At the ML-DFT (r2SCAN) level, Li3Al2Ge3 (space group P63/mcm) shows a Poisson's ratio ν of 0.255.